compound & space group & method & refractive index \\
\hline
MgSr₄O₅ & I4/m & ML-r2SCAN & 1.89 \\